Formula; Symmetry; Case; Method; Remark; Result
InFeO4; P21/c; O migration by the vacancy mechanism, charge: -2, path: the easiest; ML-r²SCAN on a learned potential's paths; -; migration barrier E_m 0.86 eV
Al2SiS; I-42d; at 300 K; ML-DFT-r2SCAN; -; lattice contribution to thermal conductivity in the isotopically pure limit 22.9 W/(m K)
Ta2Mg2O7; P21/c, monoclinic; temperature: 300 K; ML-r²SCAN+U; -; lattice contribution to thermal conductivity in the isotopically pure limit 5.9 W/(m K)
amorphous Ge9Sb36Se55; -; -; ML-r²SCAN+rVV10; a learned potential made the glass; Young's modulus 19.7 GPa
ZnLi2O4; Fd-3m, cubic; (100) facet, from the bulk band edges; ML-DFT-r2SCAN; -; VBM depth below vacuum 5.55 eV
Ni2CdK3F9; P-3m1, trigonal; -; ML-r²SCAN+U; -; average electron effective mass 0.84 m₀
Mg (0001) deposited on Ti-ended PbTiO3 (100) (tetragonal perovskite structure); -; -; ML-r²SCAN+rVV10; this method failed a lab check; W_sep 1.20 J m⁻²
Pb2O(SO4); P63/mmc; -; ML-DFT-r2SCAN; -; average electron effective mass 0.56 m₀
Ga2Mg3Ba2; C2/m, monoclinic; -; ML-DFT-PBEsol; -; compression modulus 29.5 GPa
Zn6Au5Pd; Cmmm, orthorhombic; -; ML-DFT-r2SCAN; -; unscreened plasma frequency 8.37 eV
LaNi2GaP; P4/nmm; (001) surface; ML-RPBE; -; E_ad of S using RPBE -2.32 eV
amorphous 52ZnO·48CaO; -; -; ML-r²SCAN+rVV10; a learned potential made the glass; E_form -2.27 eV/atom
BiSbSe3; Pnma, orthorhombic; nitrogen on the selenium site, in the growth regime where the defect forms most readily; ML-r²SCAN+rVV10 with HSE06 band edges; further charges may be stable; E_form (E_F at midgap) 2.68 eV
VSrNaO4; Pnma, orthorhombic; (210) facet; ML-DFT-r2SCAN; -; VBM depth below vacuum 6.50 eV
amorphous 75.7TiO2·18.3Nb2O5·5.9SiO2; -; -; ML-DFT-r2SCAN; a learned potential made the glass; DC dielectric constant 26.6
Co46Ta17Fe15B22 glass; -; -; ML-DFT-r2SCAN; "a learned potential made the glass; the modulus is about 15% above a fully relaxed glass's"; Young's modulus 195 GPa